Output of a DFT surrogate for known or invented materials:

ML-DFT-HSE06 run on Ba2Zr3S8 (space group C2/m) finished: high-frequency relative permittivity = 5.55
ML-r²SCAN with HSE06 band edges run on trigonal BiBaGeF6 (space group P3m1), Ba-on-Bi antisite (Ba_Bi) (remark: further charges may be stable) finished: (+1/0) thermodynamic transition level above the valence band edge = 0.88 eV
ML-r²SCAN+rVV10 with HSE06 band edges run on NiSi2 (111)/single-layer MoS2 (remark: this method failed a lab check) finished: n-type SBH = 0.50 eV
ML-r²SCAN+U run on triclinic Y7ScV8O32 (space group P1), (001) surface plane finished: surface energy σ = 0.77 J/m2